Machine-learning estimates, not calculations

{"compound": "P4/mmm MnPt(110) on I4/mmm TiGa3(001)", "method": "estimated r2SCAN+rVV10", "interface separation energy [J/m^2]": 3.6}